A fitted model's guesses for materials that may not exist.

Q: What does ML-r2SCAN meta-GGA give for ThAl (space group Cmcm)?
A: The room-temperature resistivity is 37.8 μΩ cm.